Approximate values from a learned model for known or invented materials.

With ML-r²SCAN, we obtain for Ba3Ni on top of a-Al2O3 (remark: a learned potential made the glass; this method failed a lab check) an effective work function (EWF) of 3.23 eV.